Estimates only: a machine-learned model predicted what each named method would give, and no value below is a calculation or measurement. Some random noise has been added.

In the ML-predicted HSE06 description of a pair of adjacent defects in β-Si3N4 comprising the Hf_Si substitutional defect and the Zn_i defect, the neutral-pair binding energy (positive when the pair is more stable than its separate neutral parts) is 1.0 eV.
Based on ML-predicted HSE06, the pair binding strength (energy by which the neutral pair lies below its separate neutral constituents) for anatase TiO2 containing P at a site normally held by O and an extra Ni atom between lattice sites as nearest neighbours is estimated at 2.22 eV.
Property: pair binding energy; system: the nearest-neighbour configuration of the P_O substitutional defect and Ru substituting for Al in Al2O3 (C2/m) (remark: all defects neutral); ML-predicted HSE06 value: 1.0 eV.
Based on ML-predicted HSE06, the pair stabilization energy (energy saved by combining two neutral defects into a neutral complex) for an extra Au atom between lattice sites directly beside a single Zr interstitial in zircon, ZrSiO4 is estimated at about 2.4 eV.
System: N occupying one O site and As occupying one O site on neighbouring sites in bixbyite Sc2O3; functional: ML-predicted HSE06; pair binding energy (neutral charge states, negative if unbound): 0.51 eV.
Density functional theory with ML-predicted HSE06 puts the binding energy for an extra W atom between lattice sites and vanadium substituting for In on neighbouring sites in InP (F-43m) (remark: all defects neutral) at 1.7 eV.
The ML-predicted HSE06 defect-pair binding energy for a defect pair in MoS2 (P63/mmc) with substitutional W on the Mo site next to N on the S sublattice (remark: all defects neutral) is 0.0 eV.
The pair binding energy for the H interstitial in the first coordination shell of interstitial Ru in monoclinic HfO2 (remark: all defects neutral), according to ML-predicted HSE06, is 1.9 eV.
